Read every value below as a machine-learned estimate of what the stated method would give, not as a calculation or measurement. Some random noise has been added.

Method: ML-HSE; property: E$_{b}$ (positive = bound) for neutral pair from neutral constituents; structure: Sb on Zn's site next to interstitial F in zinc-blende ZnS (F-43m); value: 3.8 eV.
If ML-HSE is used for interstitial Li next to interstitial Mo in h-BN (P63/mmc), the resulting binding energy of the complex (neutral pair from neutral constituents, energy released on pairing) is 1.8 eV.
Within ML-HSE, the E_bind for neutral defects (positive = bound) for C on O's site next to interstitial Au in bixbyite In2O3 (Ia-3) comes to 1.3 eV.
If ML-HSE is used for a Sb-on-O substitution next to a Ru interstitial in fluorite cerium dioxide, the resulting binding energy of the complex (neutral pair from neutral constituents, > 0 is attractive) is 1.5 eV.
The value we adopt for the ML-HSE binding energy (positive if they attract) (between neutral defects) of Be on Ti's site next to interstitial Zr in anatase TiO2 (I41/amd) is 6.0 eV.
For reference, the ML-HSE pairwise binding energy for the nearest-neighbour pair of the P_Se substitutional defect and an extra Ta atom on the monolayer in single-layer MoSe₂ (remark: all defects neutral) is about 1.58 eV.
Within ML-HSE, the binding energy (positive if they attract) (between neutral defects) for the O vacancy next to the Cr interstitial in rhombohedral LaAlO3 (R-3c) comes to 1.9 eV.
What does ML-HSE give for the binding energy (positive if they attract) (between neutral defects) of As on Si's site next to Zr on Si's site in HfSiO4 (I41/amd)? 0.6 eV.
Our ML-HSE estimate of the defect binding energy (pair and separate parts all uncharged, positive means bound) for the nearest-neighbour configuration of a single In atom replacing Mo and substitutional C on the Mo site in single-layer MoS₂ is 1.69 eV.
With the ML-HSE functional, the complex binding energy (positive = bound) for neutral defects for the F_i-Ti_i associate in rutile tin dioxide works out to 4.4 eV.
The binding energy E_b for neutral pair from neutral constituents (energy released on pairing) that ML-HSE assigns to a substitutional chlorine impurity at the phosphorus site complexed with palladium in an interstitial position (Cl(P)–Pd(i)) in GaP is about 1.3 eV.
The ML-HSE number for the binding energy (positive if they attract) (between neutral defects) of the Zr–Cr complex (Zr(i)–Cr(C)) in diamond (carbon) is 7.8 eV.
ML-HSE puts the complex binding energy for neutral defects (energy released on pairing) for a pair made of a Cr-for-Ca substitution and an interstitial Mo atom (Cr_Ca–Moᵢ) in fluorite calcium fluoride at 4.1 eV.
Using ML-HSE, we find that the binding energy (energy cost of separating the pair) for neutral pair from neutral constituents for O on P's site next to interstitial vanadium in zinc-blende GaP (F-43m) is about 1.4 eV.
In this work, the binding energy (positive if they attract) (between neutral defects) for P on C's site next to interstitial Cu in 4H-SiC (P63mc) at the ML-HSE level is about 0.85 eV.
As for a Bi–Al defect pair (Bi_O–Al_i) in hexagonal lanthanum sesquioxide, the Eb for neutral defects (energy released on pairing) with ML-HSE comes out at 2.99 eV.
The ML-HSE result for the E_bind (neutral pair from neutral constituents, positive if bound) of the vacancy-zinc pair (Vac_C–Zn_i) in 3C-SiC (F-43m) is 4.3 eV.
